According to ML-r²SCAN, BaHgCs2F6 [No. 139] has a formation energy per atom of -2.89 eV per atom.
According to ML-r2SCAN+rVV10 and HSE06, Gd(NO3)(OH)2 [P21] has a static dielectric constant of 8.0.